A fitted model's guesses for real and hypothetical materials (not first-principles results)

| Compound | Functional | Remark | Predicted Tauc gap [eV] |
|---|---|---|---|
| a-Ta0.73Hf0.21W0.06O2.425 | ML-r²SCAN with HSE06's shift | a learned potential made the glass; this method failed a lab check | 4.50 |
| amorphous Al86Sr14 oxide | ML-r²SCAN with HSE06's shift | a learned potential made the glass; this method failed a lab check | 5.46 |
| amorphous Y66Al34 oxide | ML-r²SCAN with HSE06's shift | a learned potential made the glass; this method failed a lab check | 5.50 |
| a-Hf0.68Si0.17B0.15O1.925 | ML-r²SCAN with HSE06's shift | a learned potential made the glass; this method failed a lab check | 5.71 |
| amorphous La66Ti29Mo5 oxide | ML-r²SCAN with HSE06's shift | a learned potential made the glass; this method failed a lab check | 4.39 |
| amorphous Si60B25Ca15 oxynitride with 24% N | ML-r²SCAN with HSE06's shift | a learned potential made the glass; this method failed a lab check | 5.65 |
| a-As23La8Se69 | ML-r²SCAN with HSE06's shift | a learned potential made the glass; this method failed a lab check | 1.59 |
| amorphous Mo68Zr22Ta10 oxide | ML-r²SCAN with HSE06's shift | a learned potential made the glass; this method failed a lab check | 4.03 |